Compound & Space group & Method & Widest gap in the phonon density of states [cm-1] \\
\hline
Sn3TeSe8 & R-3m & ML-r²SCAN+rVV10 & 1 \\